tetragonal SI2 (sulfur diiodide) (#136); ML-r²SCAN+rVV10; formation energy 0.17 eV per atom